Estimates, from a fitted model

# ML-estimated fundamental band gap [electronvolts]; ML-estimated ΔH_f [eV/atom]; ML-estimated Debye temperature [kelvin]; ML-estimated thermal conductivity [W m⁻¹ K⁻¹]
CsGeS4: 2.78 -0.72 168 1.04
Ga0.53Sb1.47Te0.15: 0.52 -0.16 225 2.10
Ba2SnSe2Te2: 1.26 -1.41 156 0.68
Cu2GeSe2.68S0.32: 0.99 -0.30 254 1.15
CsYbCdS3: 2.74 -1.63 187 1.31
Hg0.94Mn0.06Se: 0.80 -0.25 140 0.85
Sr0.98La0.02SnO3: 4.39 -2.62 503 4.02
K6MnZn2S6: 3.11 -1.30 241 1.26
LaInP2Se6: 1.75 -0.79 185 0.83
Sc4Ag6Hg3Ge3S18: 2.10 -0.82 224 0.51
MgCu2SnSe4: 1.18 -0.62 238 2.66
La0.68Y0.32H3 [Fm-3m]: 2.11 -0.61 422 3.38
Hf4Cd5O13: 3.89 -2.71 380 4.29
Cr5S5.2Ge0.8: 1.18 -0.79 345 1.70
Lu0.7Dy0.3VO4: 3.64 -3.14 406 6.3
Co3Te4O10Br2: 3.34 -1.12 244 1.58